Neural-network predictions for materials that may not exist (not first-principles results).

ML-r2SCAN gives C$_{24}$H$_{16}$N$_{2}$ (Cm) a bulk over shear modulus of 2.5. ML-r2SCAN predicts that AlMoZr (Imma) has a states at Fermi level of 0.8 per eV per atom. ML-r2SCAN predicts that Zn$_{2}$B$_{3}$C (Pmm2) has a wavelength (dip in reflectance) of 491 nm. ML-r2SCAN+rVV10 and r2SCAN gives ZnC4N2H14Br4 (P21/c) a mean longitudinal polar phonon of 23 meV. ML-r2SCAN predicts that Fe$_{2}$Tb$_{2}$I (P6$_{3}$/mmc) has a vibrational free energy (100 K) of 16 meV/atom. ML-r2SCAN shifted to the HSE06 gap gives CsRb2CdH5 (I4/mcm) a refractive index at 589 nm (along c) of 1.8. ML-r2SCAN gives CdCs$_{5}$ (Amm2) a universal anisotropy index of 1.4. ML-r2SCAN predicts that Zn$_{2}$Au$_{2}$Sb (I4/mmm) has a sunlight absorbed by an opaque piece of 28 %.